fcc scandium, (111) face by ML-r²SCAN -> work function 3.69 eV
Ca3Pt2Ga9 in Immm, (011) surface by ML-r²SCAN -> work function 3.84 eV
Ba2CaSi2N2 in P2_1/m, (111) face by ML-r²SCAN -> work function 2.28 eV
LiRhPb4 in I4/mcm, (101) face by ML-r2SCAN+rVV10 -> work function 3.73 eV